{"compound": "amorphous Ni64W13Si4B19", "method": "ML-r²SCAN", "remark": "a learned potential made the glass", "mass density (ρ) [g/cc]": 10.4}
{"compound": "amorphous Ga23Ge32Se45", "method": "ML-r²SCAN+rVV10", "remark": "a learned potential made the glass", "mass density (ρ) [g/cc]": 4.9}
{"compound": "amorphous Ga0.6Zr0.21Ge0.19O0.179N1.014", "method": "ML-r²SCAN+rVV10", "remark": "a learned potential made the glass", "mass density (ρ) [g/cc]": 5.4}
{"compound": "amorphous (In2O3)0.312(Al2O3)0.25(TeO2)0.438", "method": "ML-r²SCAN+rVV10", "remark": "a learned potential made the glass", "mass density (ρ) [g/cc]": 5.4}
{"compound": "amorphous La0.48Si0.43Zr0.09O0.704N0.704", "method": "ML-r²SCAN+rVV10", "remark": "a learned potential made the glass", "mass density (ρ) [g/cc]": 5.1}
{"compound": "amorphous Sb42Sn20Se14Te24", "method": "ML-r²SCAN+rVV10", "remark": "a learned potential made the glass", "mass density (ρ) [g/cc]": 6.0}
{"compound": "amorphous As18Se82", "method": "ML-r²SCAN+rVV10", "remark": "a learned potential made the glass", "mass density (ρ) [g/cc]": 4.3}
{"compound": "amorphous Si65La19B10Al6 oxynitride with 41% N", "method": "ML-r²SCAN+rVV10", "remark": "a learned potential made the glass", "mass density (ρ) [g/cc]": 3.6}
{"compound": "amorphous Ni56Ir36Si8", "method": "ML-r²SCAN", "remark": "a learned potential made the glass", "mass density (ρ) [g/cc]": 14.1}
{"compound": "amorphous Sn54Ga23Sb23 oxide", "method": "ML-r²SCAN+rVV10", "remark": "a learned potential made the glass", "mass density (ρ) [g/cc]": 6.2}
{"compound": "amorphous W43Fe3B42Te12", "method": "ML-r²SCAN", "remark": "a learned potential made the glass", "mass density (ρ) [g/cc]": 12.5}
{"compound": "amorphous Zr0.28Hf0.25Lu0.25La0.22O1.35N0.277", "method": "ML-r²SCAN+rVV10", "remark": "a learned potential made the glass", "mass density (ρ) [g/cc]": 7.6}
{"compound": "amorphous (TiO2)0.439(La2O3)0.22(ZrO2)0.195(SiO2)0.146", "method": "ML-r²SCAN+rVV10", "remark": "a learned potential made the glass", "mass density (ρ) [g/cc]": 5.0}
{"compound": "amorphous Ge28Sb29Te22Se21", "method": "ML-r²SCAN+rVV10", "remark": "a learned potential made the glass", "mass density (ρ) [g/cc]": 5.5}
{"compound": "amorphous Si74Ti20Co6 oxynitride with 35% N", "method": "ML-r²SCAN+rVV10", "remark": "a learned potential made the glass", "mass density (ρ) [g/cc]": 3.0}
{"compound": "amorphous Ag54Ba31B12Ti3 oxide", "method": "ML-r²SCAN+rVV10", "remark": "a learned potential made the glass", "mass density (ρ) [g/cc]": 6.2}
{"compound": "amorphous Co54Fe39B7", "method": "ML-r²SCAN", "remark": "a learned potential made the glass", "mass density (ρ) [g/cc]": 8.2}
{"compound": "amorphous Si0.44Ba0.29Zr0.27O1.265N0.297", "method": "ML-r²SCAN+rVV10", "remark": "a learned potential made the glass", "mass density (ρ) [g/cc]": 4.3}
{"compound": "amorphous Ga10Ge36As27Se27", "method": "ML-r²SCAN+rVV10", "remark": "a learned potential made the glass", "mass density (ρ) [g/cc]": 4.9}
{"compound": "amorphous Bi40Si34S26", "method": "ML-r²SCAN+rVV10", "remark": "a learned potential made the glass", "mass density (ρ) [g/cc]": 4.9}
{"compound": "amorphous Bi48P48Te4", "method": "ML-r²SCAN+rVV10", "remark": "a learned potential made the glass", "mass density (ρ) [g/cc]": 6.4}
{"compound": "amorphous (Ga2O3)0.291(In2O3)0.283(TiO2)0.425", "method": "ML-r²SCAN+rVV10", "remark": "a learned potential made the glass", "mass density (ρ) [g/cc]": 5.5}
{"compound": "amorphous Al0.58Ba0.22Si0.11Y0.09O1.143N0.202", "method": "ML-r²SCAN+rVV10", "remark": "a learned potential made the glass", "mass density (ρ) [g/cc]": 3.9}
{"compound": "amorphous (SiO2)0.491(P2O5)0.214(TiO2)0.252(B2O3)0.044", "method": "ML-r²SCAN+rVV10", "remark": "a learned potential made the glass", "mass density (ρ) [g/cc]": 2.6}